Estimates for ideal, clean interfaces

We ran ML-estimated r2SCAN+rVV10 on Pm-3m FeCo(110) on I4/mmm ZrH2(101) and found that its interfacial work of separation is 3.1 J/m2. When BiVO₄ (010) [Pbcn] on a HfO₂ (100) [Pca2₁] substrate is calculated with ML-estimated r2SCAN+rVV10, the interfacial work of separation is 1.7 J/m2. When ZrSi₂ (010) [Cmcm] on a CuAu (001) [P4/mmm] substrate is calculated with ML-estimated r2SCAN+rVV10, the interfacial work of separation is 3.5 J/m2. We ran ML-estimated r2SCAN+rVV10 on Pt₃Ge₂ (100) [Pnma] on a Mo₃Ge (110) [Pm-3n] substrate and found that its interfacial work of separation is 4.1 J/m2. We ran ML-estimated r2SCAN+rVV10 on Cu (111) [Fm-3m] on a Ta₂Se₃ (10-1) [P2₁/m] substrate and found that its interfacial work of separation is 1.1 J/m2. We ran ML-estimated r2SCAN+rVV10 on PdGa (111) [P2₁3] on a Nd (0001) [P6₃/mmc] substrate and found that its interfacial work of separation is 2.9 J/m2. When Cmcm ZrSi2(021) on Fm-3m NiSi2(110) is calculated with ML-estimated r2SCAN+rVV10, the interfacial work of separation is 2.2 J/m2. When Ti₂AlN (0001) [P6₃/mmc] on a Pd₂B (110) [Pnnm] substrate is calculated with ML-estimated r2SCAN+rVV10, the interfacial work of separation is 4.1 J/m2. We ran ML-estimated r2SCAN+rVV10 on MgSiAs₂ (101) [I-42d] on a ZnGa₂Te₄ (001) [I-4] substrate and found that its interfacial work of separation is 1.1 J/m2. When Fe (110) [Im-3m] on a Sr₂TiO₄ (001) [I4/mmm] substrate is calculated with ML-estimated r2SCAN+rVV10 (remark: this method failed a lab check: work of separation), the interfacial work of separation is 0.7 J/m2. When NdB₆ (111) [Pm-3m] on a TlI (010) [Cmcm] substrate is calculated with ML-estimated r2SCAN+rVV10 (remark: this method failed a lab check: work of separation), the interfacial work of separation is 0.5 J/m2. We ran ML-estimated r2SCAN+rVV10 on IrAs₃ (110) [Im-3] on a SrCl₂ (110) [Fm-3m] substrate and found that its interfacial work of separation is 0.6 J/m2. When Rb₂TeCl₆ (100) [Fm-3m] on a MgTe₂O₅ (001) [Pbcn] substrate is calculated with ML-estimated r2SCAN+rVV10, the interfacial work of separation is 0.3 J/m2. We ran ML-estimated r2SCAN+rVV10 on Ca₄As₂O (103) [I4/mmm] on a SrCaGe (100) [Pnma] substrate and found that its interfacial work of separation is 1 J/m2. We ran ML-estimated r2SCAN+rVV10 on Ag₂F (01-11) [P-3m1] on a HoNiSb (110) [F-43m] substrate (remark: this method failed a lab check: work of separation) and found that its interfacial work of separation is 2.1 J/m2. We ran ML-estimated r2SCAN+rVV10 on Po (100) [Pm-3m] on a PdHg (110) [P4/mmm] substrate and found that its interfacial work of separation is 1.1 J/m2. We ran ML-estimated r2SCAN+rVV10 on CaBr₂ (110) [Pnnm] on a Te₂SO₇ (010) [Pmn2₁] substrate and found that its interfacial work of separation is 0.2 J/m2. When P-3m1 PdTe2(0001) on R-3 CaSnO3(0001) is calculated with ML-estimated r2SCAN+rVV10 (remark: this method failed a lab check: work of separation), the interfacial work of separation is 0.4 J/m2. When Co (0001) [P6₃/mmc] on a Ta₅B₆ (010) [Cmmm] substrate is calculated with ML-estimated r2SCAN+rVV10, the interfacial work of separation is 5.7 J/m2. When an Au (001) coating on AlF₃ (11−20) (rhombohedral trifluoride structure) is calculated with ML-estimated r2SCAN+rVV10 (remark: this method failed a lab check: a work of adhesion's change between two substrates), the interfacial work of separation is 0.3 J/m2. We ran ML-estimated r2SCAN+rVV10 on ZrRh₃ (110) [Pm-3m] on a Pd₃Sn (110) [Pm-3m] substrate and found that its interfacial work of separation is 4.7 J/m2. We ran ML-estimated r2SCAN+rVV10 on Ta₃B₂ (100) [P4/mbm] on a TcP₃ (100) [Pnma] substrate (remark: this method failed a lab check: work of separation) and found that its interfacial work of separation is 3.6 J/m2. When a Zr (0001) coating on OsB₂ (210) (ruthenium diboride structure) is calculated with ML-estimated r2SCAN+rVV10 (remark: this method has passed no lab check, and failed one on pairs that react), the interfacial work of separation is 4.7 J/m2. We ran ML-estimated r2SCAN+rVV10 on Tm (0001) [P6₃/mmc] on an YSi (111) [Cmcm] substrate and found that its interfacial work of separation is 2.3 J/m2.